Calculated results with some random noise added

Crystal; System; Theory; Remark; Complex binding energy for total charge -6 [eV]
polar orthorhombic HfO2; La on Hf's site next to Ta on Hf's site; approximate HSE06; "some electrons of La_Hf–Ta_Hf(-6) may be the host's own; La_Hf–Ta_Hf(-6) may not be converged; some electrons of Ta_Hf(-5) may be the host's own; Ta_Hf(-5) may not be converged"; -0.37